# Learned estimates of DFT results for materials that may not exist (not simulated directly)

Q: What does ML-r2SCAN give for Ba2Ti8Zn3Re3 (P4/mmm, no. 123)?
A: The ⟨ε2^inter⟩ (800–2500 nm) is 34.

Task: estimate the ML-r2SCAN result for Nb12In3Cu3Ni2Os12 (Pmm2, no. 25).
Answer: interband ε2 at 0.5 eV 51

Q: What does ML-r2SCAN give for NaNi2SbAs2 (P63/mmc, no. 194)?
A: The unscreened Drude plasma energy is 4.0 eV.

Q: What does ML-r2SCAN give for AlRb2TaO8 (Cmmm) (at 300 K)?
A: The isochoric heat capacity Cv is 2.1 MJ/(m³ K).

Task: estimate the ML-r2SCAN result for HfAu4Al (C2/m).
Answer: ρλ 23 ×10⁻¹⁶ Ω m²

Task: estimate the ML-r2SCAN+U result for SrCr3AgPdO8 (P-1, no. 2).
Answer: valence-band separation Ev1 − Ev2 within the VBM spin channel 0.12 eV

Task: estimate the ML-r2SCAN+rVV10 result for Ba5Sb3Cl(301) surface (I4/mcm, no. 140).
Answer: predicted electronic band gap of the surface 0.7 eV

Task: estimate the ML-r2SCAN result for CaAu3Ga3 (P21/m).
Answer: interband ε2 at 1.25 eV 38

Task: estimate the ML-r2SCAN result for KScSi2O6 (C2/c, no. 15).
Answer: valence band DOS mass 6 m_e

Task: estimate the ML-r2SCAN result for ZrTa3Cr4 (Pmmm, no. 47).
Answer: spin polarization at the Fermi level -56 %

Q: What does ML-r2SCAN+rVV10 give for GaSe2Br2 (C2/m, no. 12) (calculated at 300 K)?
A: The Cv-weighted anharmonic phonon linewidth as % of frequency is 3.1.

Q: What does ML-r2SCAN give for Y3MgSn2 (P-62m, no. 189)?
A: The elastic stiffness C44 is 41 GPa.

Q: What does ML-r2SCAN+rVV10 give for niobium iron antimonide half-Heusler (calculated at 300 K)?
A: The κ_lat (grain size 100 nm) is 18 W/mK.

Q: What does ML-r2SCAN give for La2Cu(SO4)2(TeO3)2 (P-1, no. 2)?
A: The phonon free energy at 298 K is 45 meV per atom.

Q: What does ML-r2SCAN give for YZrRh4Ga2 (P-6m2, no. 187)?
A: The D(EF) is 0.53 per eV per atom.

Task: estimate the ML-r2SCAN result for double perovskite barium calcium tungsten oxide (Fm-3m, no. 225).
Answer: mass density 6.7 g/cm^3